* Ti7Mn3Ge6Rh14 (P-3): ML-PBEsol phonon-limited resistivity at 300 K 89 μΩ cm
* HoPt3B2 (P6/mmm, No. 191): ML-r2SCAN phonon-limited resistivity at 300 K 52 μΩ cm
* Mo5Fe4P4 (I4/m, No. 87): ML-r2SCAN phonon-limited resistivity at 300 K 98 μΩ cm
* WZn12 (Im-3, No. 204): ML-r2SCAN phonon-limited resistivity at 300 K 20.6 μΩ cm
* ZnRhSi (Pnma, No. 62): ML-PBEsol phonon-limited resistivity at 300 K 28.4 μΩ cm
* BaGe2Si2 (I4/mmm, No. 139): ML-r2SCAN phonon-limited resistivity at 300 K 25.4 μΩ cm
* AuGeTe (Pmn2_1, No. 31): ML-PBEsol phonon-limited resistivity at 300 K 39.2 μΩ cm
* La2Pt7Tm3 (P2/m, No. 10): ML-r2SCAN phonon-limited resistivity at 300 K 36.5 μΩ cm
* Ti6PtY2 (P-62m, No. 189): ML-PBEsol with spin–orbit coupling phonon-limited resistivity at 300 K 148 μΩ cm
* Sc3IrIn3Ge2 (C2/m, No. 12): ML-r2SCAN phonon-limited resistivity at 300 K 58 μΩ cm
* PrGa2Sn14 (F-43m, No. 216): ML-r2SCAN phonon-limited resistivity at 300 K 100 μΩ cm
* Y2Ni2Zn (Immm, No. 71): ML-r2SCAN phonon-limited resistivity at 300 K 30.7 μΩ cm
* Ca3In (Pm-3m, No. 221): ML-PBEsol phonon-limited resistivity at 300 K 34.5 μΩ cm
* Tb4RuAl15 (R-3m, No. 166): ML-r2SCAN phonon-limited resistivity at 300 K 29.8 μΩ cm
* CaLa3In2C2 (P-62m, No. 189): ML-r2SCAN phonon-limited resistivity at 300 K 134 μΩ cm
* TiBeGe (P63/mmc): ML-r2SCAN phonon-limited resistivity at 300 K 18.2 μΩ cm
* Ba3Hf2Ti2P5 (P1, No. 1): ML-r2SCAN phonon-limited resistivity at 300 K 116 μΩ cm
* Hf2TiN (Cmmm, No. 65): ML-r2SCAN phonon-limited resistivity at 300 K 24.2 μΩ cm
* BaZn5 (P6/mmm, No. 191): ML-r2SCAN phonon-limited resistivity at 300 K 30.7 μΩ cm
* BaCoSi (P4/nmm): ML-r2SCAN phonon-limited resistivity at 300 K 29.5 μΩ cm
* YCu5 (F-43m, No. 216): ML-r2SCAN phonon-limited resistivity at 300 K 23.6 μΩ cm
* FeCu5 (C2/m, No. 12): ML-r2SCAN phonon-limited resistivity at 300 K 5.9 μΩ cm
* NdHg2 (I-42d): ML-PBEsol with spin–orbit coupling phonon-limited resistivity at 300 K 88 μΩ cm
* HfZr3PtRh3O2 (R-3m): ML-r2SCAN phonon-limited resistivity at 300 K 75 μΩ cm
* Ti2NiP (P21/m): ML-r2SCAN phonon-limited resistivity at 300 K 44.4 μΩ cm
* CaNb2Zn3 (Ibam, No. 72): ML-r2SCAN phonon-limited resistivity at 300 K 52 μΩ cm
* NbV5 (F-43m, No. 216): ML-r2SCAN phonon-limited resistivity at 300 K 133 μΩ cm
* La3Co2Si4 (C2/m, No. 12): ML-PBEsol phonon-limited resistivity at 300 K 93 μΩ cm
* ScAu3 (R32, No. 155): ML-PBEsol phonon-limited resistivity at 300 K 19.0 μΩ cm
* YScNbN3 (P3m1, No. 156): ML-PBEsol phonon-limited resistivity at 300 K 44.1 μΩ cm
* Pm3Dy (P63/mmc): ML-PBEsol with spin–orbit coupling phonon-limited resistivity at 300 K 87 μΩ cm
* Ta3MoGa3 (Cmmm, No. 65): ML-r2SCAN phonon-limited resistivity at 300 K 37.3 μΩ cm